FeCo3Sb4At4O8 (space group P2_1/m)
functional: ML-r2SCAN
effective mass (holes): 1.85 m_0

CaTm4HgS8 (space group Pm)
functional: ML-r2SCAN
effective mass (holes): 1.13 m_0